Calculated results with some random noise added

Al occupying one Zr site next to the La-on-Zr substitution in Hf0.5Zr0.5O2 in hafnia's polar orthorhombic form, with Hf and Zr in alternate (001) planes was studied in approximate HSE06 (remark: the host may rearrange around Al_Zr–La_Zr(0)), where its thermodynamic 0/-2 level above the valence band equals 1.86 eV.

Within approximate HSE06, a complex of C at a Si site and a Cl_C substitution in 4H-SiC (remark: C_Si–Cl_C can rearrange into a lower defect) is found to have a transition level above valence band (+2/+1) of 1.74 eV.

Within approximate HSE06, Ta on Zr's site next to interstitial O in monoclinic ZrO2 (space group P21/c) (remark: Ta_Zr–O_i(+1) is lower with its parts further apart) is found to have a +1/-1 thermodynamic level (from VBM) of 2.2 eV.